Predictions of a model fitted to DFT for real and hypothetical materials (not calculations)

ML-r2SCAN with HSE06's shift run on non-crystalline Sr27As30Se43 (remark: a learned potential made the glass; this method failed a lab check) finished: predicted optical band gap Eg from the Tauc plot = 1.91 eV